Machine-learning estimates, not calculations

compound & method & remark & work of separation [J/m²] \\
\hline
orthorhombic BaTiO₃(100)/cubic PtP₂(100) stack & estimated r²SCAN+rVV10 & - & 1.45 \\
tetragonal Ta₂Ni(110)/cubic LaP(100) stack & estimated r²SCAN+rVV10 & this method failed a lab check: work of separation & 2.91 \\
orthorhombic Cr₃C(001)/orthorhombic NiSi(011) stack & estimated r²SCAN+rVV10 & - & 5.05 \\
orthorhombic TaB(111)/monoclinic Ta₂O₅(100) stack & estimated r²SCAN+rVV10 & this method failed a lab check: work of separation & 2.11 \\